Output of a DFT surrogate (not first-principles results).

ML-r2SCAN meta-GGA run on ZrScPd₂Cu₂Al₂ (P4̄m2, No. 115) finished: resistivity × MFP along the best axis = 13.6 ×10⁻¹⁶ Ω m²
ML-r²SCAN+rVV10 run on Sb₃Ru₄ (C2/m, No. 12) finished: resistivity × MFP along the best axis = 15.2 ×10⁻¹⁶ Ω m²
ML-r2SCAN meta-GGA run on ZrCuAl (Imm2, No. 44) finished: resistivity × MFP along the best axis = 10.9 ×10⁻¹⁶ Ω m²
ML-r2SCAN meta-GGA run on Zr₄GaCB (P4mm, No. 99) finished: resistivity × MFP along the best axis = 15.1 ×10⁻¹⁶ Ω m²
ML-r2SCAN meta-GGA run on Ba₁₄Ga₁₀SiIr₃Pt₆ (Pmm2, No. 25) finished: resistivity × MFP along the best axis = 29.0 ×10⁻¹⁶ Ω m²
ML-r2SCAN meta-GGA run on YPdGa2Al (I-4m2) finished: resistivity × MFP along the best axis = 12.7 ×10⁻¹⁶ Ω m²
ML-r2SCAN meta-GGA run on Pt₂Ag₁₃ (P1̄, No. 2) finished: resistivity × MFP along the best axis = 11.7 ×10⁻¹⁶ Ω m²
ML-r2SCAN meta-GGA run on Sr₂Hf₁₅Sn₁₀RuN₄ (P4/mmm, No. 123) finished: resistivity × MFP along the best axis = 19.3 ×10⁻¹⁶ Ω m²
ML-r2SCAN meta-GGA run on Ca₄V₃RuSi₄ (P4̄m2, No. 115) finished: resistivity × MFP along the best axis = 25.4 ×10⁻¹⁶ Ω m²
ML-r2SCAN meta-GGA run on Ta₃Pd₄ (I4/mmm, No. 139) finished: resistivity × MFP along the best axis = 11.1 ×10⁻¹⁶ Ω m²
ML-r2SCAN meta-GGA run on Sr₃Zn₂Mg₂ (Pbcm, No. 57) finished: resistivity × MFP along the best axis = 23.7 ×10⁻¹⁶ Ω m²
ML-r2SCAN meta-GGA run on Ti₅Ge₃As (P6₃/mcm, No. 193) finished: resistivity × MFP along the best axis = 16.8 ×10⁻¹⁶ Ω m²